Approximate values from a learned model (not simulated directly).

ML-DFT-r2SCAN run on P in Cu at 650 K finished: free energy of grain boundary segregation = -0.85 eV